Estimates for ideal, clean interfaces

According to ML-r2SCAN+rVV10, Fm3̄m HgF₂(111) with an I4/mmm VNi₃(001) overlayer (remark: this method failed a lab check: work of separation) has a work of separation of 3.26 J/m².
At the ML-r2SCAN+rVV10 level, SrMoO₃(110) covered by Co(0001) (remark: this method has passed no lab check, and failed one on pairs that react) shows a work of separation of 2.04 J/m².
According to ML-r2SCAN+rVV10, P4/nmm CaHCl(001) on F-43m ZnTe(100) has a work of separation of 0.17 J/m².
At the ML-r2SCAN+rVV10 level, Im3̄m Na(110) with a Pmmn RuB₂(110) overlayer shows a work of separation of 1.91 J/m².
At the ML-r2SCAN+rVV10 level, P2₁3 ZrOS(100) with a P4₂/ncm AuBr(001) overlayer shows a work of separation of 0.6 J/m².
At the ML-r2SCAN+rVV10 level, Fd3̄m Ca₂Nb₂O₇(110) with a P2/c ScNbO₄(110) overlayer shows a work of separation of 1.13 J/m².
At the ML-r2SCAN+rVV10 level, Pmn2₁ Ag₃PS₄(010) with a P4₂/mnm RuO₂(110) overlayer (remark: this method failed a lab check: work of separation) shows a work of separation of 0.93 J/m².
According to ML-r2SCAN+rVV10, Pm3̄m TmTl(111) with a P3̄m1 Ta₂C(0001) overlayer has a work of separation of 3.1 J/m².
According to ML-r2SCAN+rVV10, P4₂/mmc PtS(101) with a F4̄3m BeSe(110) overlayer has a work of separation of 0.44 J/m².
At the ML-r2SCAN+rVV10 level, Pm-3m RuAl(100) on Fm-3m LaMg3(110) shows a work of separation of 4.13 J/m².
According to ML-r2SCAN+rVV10, Pm3̄m BaZrO₃(110) with a Fm3̄m CoSi₂(110) overlayer (remark: this method failed a lab check: work of separation) has a work of separation of 1.52 J/m².
According to ML-r2SCAN+rVV10, Im3̄m W(111) with a Cmcm NiB(010) overlayer has a work of separation of 4.12 J/m².
According to ML-r2SCAN+rVV10, TaN-terminated Ta₂N(1̄21̄1) covered by NiAl(110) (remark: this method has passed no lab check, and failed one on pairs that react) has a work of separation of 3.43 J/m².
According to ML-r2SCAN+rVV10, P6/mmm LaZn₅(101̄0) with a Fm3̄m Ca(100) overlayer has a work of separation of 1.88 J/m².
At the ML-r2SCAN+rVV10 level, tetragonal zirconia-structured ZrO₂(101) covered by CuAu(101) (remark: this method failed a lab check: a work of adhesion's change between two substrates) shows a work of separation of 0.82 J/m².
At the ML-r2SCAN+rVV10 level, P6₃/m LaBr₃(101̄0) with a Cmcm CaAg(010) overlayer (remark: this method failed a lab check: work of separation) shows a work of separation of 0.59 J/m².
According to ML-r2SCAN+rVV10, R3̄m RbLuSe₂(101̄4) with a Pnma TiB(001) overlayer (remark: this method failed a lab check: work of separation) has a work of separation of 1.19 J/m².
According to ML-r2SCAN+rVV10, I4/mcm Cr5B3(112) on Fm-3m DyH2(111) has a work of separation of 3.15 J/m².
At the ML-r2SCAN+rVV10 level, P63/mmc C(0001) on Fd-3m HfMo2(111) shows a work of separation of 1.34 J/m².
At the ML-r2SCAN+rVV10 level, R3̄m CuInO₂(011̄2) with an I4/mmm Ba₂ZrO₄(110) overlayer shows a work of separation of 0.97 J/m².
At the ML-r2SCAN+rVV10 level, CaWO₄(112) covered by Au(111) (remark: this method failed a lab check: a work of adhesion's change between two substrates) shows a work of separation of 0.49 J/m².
According to ML-r2SCAN+rVV10, P4/nmm LaOF(001) with a Cmce CoGe₂(111) overlayer (remark: this method failed a lab check: work of separation) has a work of separation of 0.61 J/m².
At the ML-r2SCAN+rVV10 level, P4/nmm NdOCl(001) with a Pm3̄m CsPbBr₃(100) overlayer shows a work of separation of 0.42 J/m².
At the ML-r2SCAN+rVV10 level, P2₁/m TaSe₃(102̄) with a P6₃/mmc Ti(101̄1) overlayer shows a work of separation of 2.9 J/m².
According to ML-r2SCAN+rVV10, I4̄2d CuBS₂(101) with an I4₁/amd TiO₂(101) overlayer has a work of separation of 0.78 J/m².
According to ML-r2SCAN+rVV10, F4̄3m CuBr(110) with a P4̄3m Cu₃NbSe₄(110) overlayer has a work of separation of 0.51 J/m².
According to ML-r2SCAN+rVV10, P4/mmm CoPt(101) on P42/mnm IrO2(100) has a work of separation of 2.83 J/m².
According to ML-r2SCAN+rVV10, Pnma Sb₂S₃(100) with a Cmce Ga(001) overlayer (remark: this method failed a lab check: work of separation) has a work of separation of 0.43 J/m².
According to ML-r2SCAN+rVV10, Fm3̄m CaO(100) with a R3̄m ScAlCO(011̄2) overlayer has a work of separation of 1.47 J/m².
At the ML-r2SCAN+rVV10 level, P3̄1m SrSb₂O₆(112̄0) with a P6/mmm La₁₀Si₈O₃(101̄0) overlayer (remark: this method failed a lab check: work of separation) shows a work of separation of 2.79 J/m².
According to ML-r2SCAN+rVV10, I4/mcm Pt3Ge(101) on F-43m ZnSe(110) (remark: this method failed a lab check: work of separation) has a work of separation of 1.16 J/m².
At the ML-r2SCAN+rVV10 level, Fm-3m Co2FeSi(100) on Pnma LaYO3(100) (remark: this method failed a lab check: work of separation) shows a work of separation of 1.87 J/m².